crystal & symmetry & method & result \\
\hline
La2NiIr3Si4 & P-4m2 & ML-r2SCAN & average sound speed v_avg 2.55 km/s \\
Al3 Cs2 F12 Tl1 & R-3m & ML-HSE06 & estimated Eg^SOC 6.52 eV \\